Machine-learning estimates, not calculations

Formula	Symmetry	System	Functional	Migration barrier [eV]
AlN	P63mc	vanadium migration by the interstitial mechanism, wurtzite, charge +1	ML-estimated r2SCAN	2.31
C	Fd$\bar{3}$m, cubic	Zn$_\text{i}$ diffusion, diamond-cubic, doubly positive	ML-estimated HSE06	1.27
ZnTe	F-43m	As migration by the vacancy mechanism, zinc-blende, on Te's site, paired with a vacancy of Te, charge +1	ML-estimated r2SCAN	1.57
Y$_{2}$O$_{3}$	Ia$\bar{3}$, cubic	vacancy-assisted diffusion of substitutional S on O sites, bixbyite, doubly positive	surrogate HSE06	1.84
SiO$_{2}$	P3$_{2}$21, trigonal	I$_\text{i}$ diffusion, α-quartz, singly positive	ML-r2SCAN	0.56
TiSi2	Fddd	Li migration by the vacancy mechanism, C54, on Si's site, paired with a vacancy of Si	ML-r2SCAN	1.16
GaSb	-	vacancy-assisted diffusion of substitutional Cu on Ga sites, doubly negative	surrogate r2SCAN	1.54
Si	-	B$_\text{i}$ diffusion, net charge 0	ML-HSE06	0.74
TiC	Fm$\bar{3}$m, cubic	vacancy-assisted diffusion of substitutional W on C sites, rock-salt	estimated r2SCAN	4.76
SiC	P6$_{3}$mc, hexagonal	Co$_\text{i}$ diffusion, 4H, singly positive	estimated r2SCAN	2.21
Sc$_{2}$O$_{3}$	Ia$\bar{3}$, cubic	Co$_\text{i}$ diffusion, bixbyite, singly positive	ML-estimated r2SCAN	1.36
HfO$_{2}$	Pca2$_{1}$, orthorhombic	Y$_\text{i}$ diffusion, polar orthorhombic, triply positive	estimated HSE06	2.52
CdTe	F-43m	W migration by the vacancy mechanism, zinc-blende, on Cd's site, paired with a vacancy of Cd, charge 0	estimated r2SCAN	1.7
BAs	F$\bar{4}$3m, cubic	vacancy-assisted diffusion of substitutional K on B sites, zinc-blende, singly negative	estimated r2SCAN	3.47
TaN	P$\bar{6}$m2, hexagonal	vacancy-assisted diffusion of substitutional Hf on N sites, WC-type	estimated r2SCAN	4.85
LiTaO$_{3}$	R3c, rhombohedral	Na$_\text{i}$ diffusion, rhombohedral, singly positive	ML-predicted r2SCAN	1.5